These calculated values have been blurred a little, so none is exact.

Estimated metastable double donor level (2+/+) above Ev for a defect pair of F substituting for O and a vacancy on the O sublattice (F_O–V_O) in alpha-quartz SiO2 (P3221) (approximate r2SCAN): about 0.50 eV.
Next is a film of cubic CdTe(100) on tetragonal RbAlF4(100), where approximate r²SCAN+rVV10 with HSE06 band edges puts the band offset VBM(CdTe) − VBM(RbAlF4) at about 5.18 eV.
Note on O_i at the Ge/Si(110) heterointerface (sheet concentration of 1.59×10¹⁴ atoms/cm²): transfer energy from bulk Si to bulk Ge with approximate HSE06 is 1.50 eV.
Question: For a monoclinic Ni3Sn4(100)/hexagonal C(0001) junction, what is the work per unit area to separate the interface into two free surfaces in approximate r²SCAN+rVV10? Answer: about 0.34 J/m2.
Q: What is the approximate r2SCAN ΔE relative to the closest pair (lowest found, q = -1, d = 5.45 Å) for Sr on La's site next to Y on La's site in hexagonal La2O3 (P-3m1)? A: about 0.01 eV.
The approximate r²SCAN (VASP, relaxed) functional places the change in n-type Schottky barrier height for B substituting for Si in plane 3 (site 4, 4 Si neighbors) at the a-Co0.50Si0.50/Si interface, sample 3 at about 0.45 eV.
We report the approximate r²SCAN (Ansatz, on VASP's structure) segregation energy with respect to a bulk site for As substituting for Si in plane 3 (site 4, 4 Si neighbors) at the a-Ti0.50Si0.50/Si interface, sample 14 as about -0.75 eV.
The approximate r2SCAN prediction for the change in band offsets (germanium relative to silicon) of Sn substituting for Ge or Si at the Ge/Si(111) heterointerface (sheet concentration of 0.65×10¹⁴ atoms/cm²) is about 0.00 eV.
